These calculated values have been blurred a little, so none is exact.

Result for Br$_\text{i}$ diffusion in GaAs (F-43m, No. 216, zinc-blende, 1- charge state), approximate HSE level, energy barrier for three-dimensional migration: 0.9 eV.
Here the impurity segregation energy from the bulk for a substitutional sulfur dopant at the a-Ti$_{0.50}$(Si,Ge)0.50-on-Si$_{0.5}$Ge$_{0.5}$ contact (wide sample 3, atomic layer 5, Si site 3, neighbouring atoms: 1 Ge and 3 Si) is given by approximate HSE06 + SOC as about -0.87 eV.
For the Cl interstitial at the interface between Si$_{0.75}$Ge$_{0.25}$ and the Si(110) substrate (2D concentration of 1.19×10¹⁴ atoms per cm²) (remark: the alloy is an ordered stand-in), we find the approximate r²SCAN ΔE$_{seg}$ (Si$_{0.75}$Ge$_{0.25}$ bulk → interface) to be 0.0 eV.
As for In0.75Al0.25Sb/InAs0.375Sb0.625 on In0.75Al0.25Sb(001) (remark: a layer has next to no gap), the barrier height for electrons going from In$_{0.75}$Al$_{0.25}$Sb to InAs$_{0.375}$Sb$_{0.625}$ with approximate HSE06 + SOC comes out at -0.62 eV.
The table lists the approximate r²SCAN E$_{seg}$ per defect for a Σ5(210) grain boundary in copper with oxygen segregated to interstitial site 1 as -1.0 eV.
Property: formation energy of a vacancy; system: Nb migration by the vacancy mechanism in Rh (Fm-3m, fcc, on Rh's site, paired with a vacancy of Rh); approximate r²SCAN value: about 1.4 eV.
For reference, the approximate HSE energy change on moving the impurity from bulk germanium to the interface for Pb in place of Ge or Si at the interface of Si0.5Ge0.5 on Ge(001) (1.55×10¹⁴ per cm²) (remark: the alloy is an ordered stand-in) is about -0.05 eV.
The approximate r2SCAN with HSE06 band edges Schottky barrier to the valence band for the GaSb(001)–LaSn$_{3}$ interface (remark: this method failed its lab check) is about 0.57 eV.
The approximate r²SCAN value of the migration barrier ΔE$_{m}$ in all three dimensions (upper limit) for S$_\text{i}$ diffusion in GeO$_{2}$ (P4$_{2}$/mnm, No. 136, rutile, neutral charge state) is 1.47 eV.
The barrier height for holes going from MgAl$_{2}$O$_{4}$ to SrTiN$_{2}$ for cubic MgAl$_{2}$O$_{4}$(100) grown on tetragonal SrTiN$_{2}$(001), according to approximate r2SCAN+rVV10 with HSE06 band edges, is about -3.19 eV.
The electron SBH shift obtained with approximate HSE06 + SOC for P in a void of the film (site 2, with 3 Hf and 5 Si as neighbours) at a contact of amorphous Hf0.50Si0.50 on Si, sample 3 (remark: the film changed) is 0.1 eV.
In the approximate r2SCAN+rVV10 description of ZrTe$_{2}$/single-layer MoTe$_{2}$, the work per unit area to rigidly separate the interface is 0.28 J/m².
Within the approximate HSE approximation, the energy with respect to the main interfacial site when replacing Si in the silicon interior for substitutional Mg on Ge or Si sites at the Ge/Si(001) interface (2D concentration of 1.69×10¹⁴ atoms per cm²) takes the value about 1.01 eV.
For reference, the approximate HSE (-1/-2) thermodynamic transition level below the conduction band edge for a Mg-for-Si substitution (MgSi) in α-quartz SiO$_{2}$ (P3$_{2}$21, No. 154) is 4.59 eV.
Approximate HSE binding energy for neutral defects (positive = bound) for the Si–Si complex (SiGe–SiGe) in diamond-cubic Ge: 0.0 eV.
Within the approximate r2SCAN+rVV10 with HSE06 band edges approximation, the barrier height for electrons going from PtSeTe to WSeTe for the 2D heterostructure WSeTe/PtSeTe takes the value about 0.25 eV.
Method: approximate HSE; property: binding energy for p-type limit, E$_{F}$ = E$_{v}$ (positive = bound); structure: the Si–Mg complex (SiGa–MgGa) in zinc-blende GaAs; value: 0.26 eV.
For vacancy-mediated Co diffusion on the Cu sublattice in Cu (Fm-3m, No. 225, fcc), approximate r²SCAN gives the activation energy for diffusion (E$_{a}$) as 1.8 eV.
